crystal, symmetry, method, result
Y24Sc3Si7Bi18, "P-6m2, #187", ML-r²SCAN+rVV10, E_f -0.97 eV atom⁻¹
Sn2Te, "Cmcm, #63", ML-HSE06, estimated E_gap 0.00 eV
CoLaZn, I4mm, ML-r²SCAN, E_f -0.08 eV atom⁻¹
"non-crystalline SiO2–Al2O3–La2O3 (61.1 mol% SiO2, 27.8 mol% Al2O3, 11.1 mol% La2O3)", -, an ML model of a learned potential, volumetric mass density 3.19 g cm⁻³